Neither calculated nor measured, every value below is a machine-learned model's estimate of what the named method would find. Some random noise has been added.

For the NiAl(110)/ReB2(11-20) (rhenium diboride structure) junction incorporating 8.0 atoms/nm² of Mg (remark: not checked against measurements), the relaxed separation work (lower of the values for leaving the impurity on the film or on the substrate) at the estimated r2SCAN level of theory is about 1.62 J/m2.
For an interstitial Hf atom added to the vacancy-dopant cluster S2V in silicon, the trapping energy (energy released when the neutral cluster binds one more neutral interstitial) at the estimated HSE06 level of theory is 2.9 eV.
In the case of the amorphous B0.9Hf0.1O1.55/Si(001) interface with a single Ni interstitial (remark: an idealized interface; a learned potential made the glass), the bulk-to-interface segregation energy from estimated r2SCAN is 0.16 eV.
What does estimated HSE06 give for the binding energy (separated minus paired, all defects neutral) of the nearest-neighbour pair of the F_i defect and the Re-on-Ge substitution in germanium? about 1.62 eV.
We report the estimated HSE06 neutral-interstitial binding energy for interstitial Cr attached to a dopant-vacancy complex of composition Bi3V in germanium as 1.2 eV.
For the first-neighbour pair formed by one Pt atom in place of a host Zn atom and Ti on the Zn sublattice in ZnTe, the binding energy (energy released when two neutral defects form a neutral pair) at the estimated HSE06 level of theory is about 1.8 eV.
Within estimated HSE06, the binding energy (drop in energy from two distant neutral defects to one neutral pair) for O substituting for Sb and the O_i defect in adjacent positions in the GaSb (F-43m) lattice comes to 1.9 eV.
Within estimated r2SCAN, the relaxed separation work for the W(110)/Nb2O5(111) (B-type pentoxide structure) junction incorporating H impurities at 1.2e15 cm⁻² (remark: not checked against measurements) comes to about 0.3 J/m2.
With estimated r2SCAN, the segregation energy (minimum dopant energy over interface sites minus its energy within the semiconductor) for the LuSi/SiGe(001) heterointerface hosting the N_Si substitutional defect (remark: an idealized interface) is about -1.93 eV.
The predicted neutral-pair binding energy for the nearest-neighbour configuration of the Re_Si substitutional defect and the Mn_Si substitutional defect in Si, using estimated HSE06, is 1.74 eV.
